compound  symmetry  method  r2SCAN Eg w/o SOC [eV]
tetragonal GaHgInO4  I-4  ML-r2SCAN  0.8
orthorhombic As2BaCa2  Fddd  ML-r2SCAN  1.6
orthorhombic SSeSnSr  Pmm2  ML-r2SCAN  0.3
rhombohedral O8P2Sr3  R-3m  ML-r2SCAN  6.4